The numbers that follow are not calculations or measurements: all are machine-learned estimates of what the specified method would give. Some random noise has been added.

System: a layer of Ir(111) on a substrate of Nb₂O₅(110) with F at an areal density of 2.7 nm^-2 sandwiched between them (remark: this method failed a lab check: a work of adhesion's change between two substrates); functional: ML-estimated r²SCAN+rVV10; relaxed separation work (lower of the values for leaving the impurity on the film or on the substrate): about 1.2 J/m^2.
For Ni(111) on AlF₃(11-20) with Zr at a coverage of 1/3 ML where the two meet (remark: not checked against measurements), we find the ML-estimated r2SCAN meta-GGA separation energy per unit area (after relaxation, impurity kept on the side that minimizes the energy) to be 1.1 J/m^2.
In the case of the interface between Pd(111) and SrSnO₃(001) containing 2.2e14 N atoms per square centimetre (remark: not checked against measurements), the work of separation after relaxation from ML-estimated r2SCAN meta-GGA is 1.00 J/m^2.
If you need the relaxed interfacial work of separation for the V(110)/LaAlO₃(11-20) interface after the addition of N impurities at 4.9e14 cm⁻² (remark: not checked against measurements), ML-estimated r2SCAN meta-GGA gives 2.2 J/m^2.
For the Sn(100)/Mo₅Si₃(101) interface with Cl at 11.5 atoms per nm² (remark: this method has passed no lab check, and failed one on pairs that react), the work of separation after relaxation at the ML-estimated r²SCAN+rVV10 level of theory is about 0.8 J/m^2.
If ML-estimated r2SCAN meta-GGA is used for the Ag(001)/polar orthorhombic hafnia-structured HfO₂(210) boundary decorated with S at 0.50 monolayer coverage (remark: not checked against measurements), the resulting relaxed work of separation is 0.8 J/m^2.
The value we adopt for the ML-estimated r2SCAN meta-GGA relaxed separation work of B-terminated HfB₂(0001) covered first with 6.9 atoms/nm² of C and then with Sn(100) (remark: not checked against measurements) is about 1.2 J/m^2.
Using ML-estimated r²SCAN+rVV10, we find that the interfacial work of separation (both surfaces relaxed, impurity retained by the one that binds it more strongly) for the Al(001)/MgB₂(10-11) stack with an amount of B equivalent to 0.62 ML between the layers (remark: this method has passed no lab check, and failed one on pairs that react) is about 2.4 J/m^2.
